These calculated values have been blurred a little, so none is exact.

Applied to the Br interstitial at the interface between Si₀.₅Ge₀.₅ and the Si(111) substrate (0.65×10¹⁴/cm²) (remark: another sort of site lies lower; the alloy is an ordered stand-in), approximate r²SCAN gives the segregation energy (from the interior of Si) as about -0.31 eV.
For the segregation energy (from the interior of Si) of a substitutional Tl impurity (Ge or Si site) at the Si₀.₅Ge₀.₅-on-Si(110) interface (0.6×10¹⁴/cm²) (remark: the alloy is an ordered stand-in), approximate r²SCAN yields -0.1 eV.
Approximate HSE06 predicts the segregation energy (from the interior of InP) for Fe_Ga or Fe_In at the In₀.₅Ga₀.₅As/InP(001) interface (1.43×10¹⁴/cm²) to be about -0.1 eV.
The table lists the approximate r²SCAN segregation energy (from the interior of In0.5Al0.5P) for Sb in place of P at the interface of In0.5Al0.5P on In0.5Ga0.5P(001) (1.55×10¹⁴ per cm²) as about -0.13 eV.
When the Cl interstitial at the interface between Si₀.₅Ge₀.₅ and the Si(111) substrate (1.95×10¹⁴/cm²) (remark: the alloy is an ordered stand-in) is treated with approximate HSE06, the segregation energy (from the interior of Si0.5Ge0.5) is 0.03 eV.
Result for a substitutional Be impurity (Ge or Si site) at the Si₀.₅Ge₀.₅-on-Si(111) interface (1.95×10¹⁴/cm²) (remark: the alloy is an ordered stand-in), approximate r²SCAN level, segregation energy (from the interior of Si0.5Ge0.5): 0.0 eV.
Here the segregation energy (from the interior of Si0.25Ge0.75) for Br as an interstitial at the interface of Ge on Si0.25Ge0.75(001) (1.59×10¹⁴ per cm²) (remark: the alloy is an ordered stand-in) is given by approximate HSE06 as about -0.13 eV.
